Task: estimate the ML-r2SCAN with HSE06 band edges result for a La dopant on a Sr site (La_Sr) in F8 Na6 Sr1 [Fm3̄m] (remark: further charges may be stable).
Answer: (+/0) level relative to the valence band maximum 7.51 eV

Task: estimate the ML-r2SCAN meta-GGA result for Ba1 K1 O5 Si1 Y1 [Ima2].
Answer: B0 93 GPa

Task: estimate the ML-r2SCAN+U on a learned potential's paths result for vacancy-mediated Ni self-diffusion in Fe2 Ni1 O13 V4 [P3] (ion charge: 2, path: the easiest).
Answer: barrier height for migration 1.76 eV

Task: estimate the ML-HSE06 hybrid DFT result for a Te dopant on a Sb site (Te_Sb) in Au1 Ca2 Sb1 [Fm3̄m] (remark: further charges may be stable).
Answer: (+/0) level relative to the valence band maximum 0.32 eV

Task: estimate the ML-r2SCAN meta-GGA result for N and Se on each other's sites in Ho4N2Se3 [C2/m] (charge: 0).
Answer: swap energy ΔE_swap for two nearby atoms 2.20 eV

Q: What does ML-r2SCAN+rVV10 give for Au2 K2 Te4 Th1 [C2/m]?
A: The predicted energy band gap is 0.58 eV.

Task: estimate the ML-r2SCAN meta-GGA result for a (101̄)-oriented surface of Cu1 Na1 Se2 [P2₁/c].
Answer: E_surf 0.25 J m⁻²

Q: What does ML-r2SCAN+rVV10 give for CoSeBr [Pmmn]?
A: The B0 is 39.4 GPa.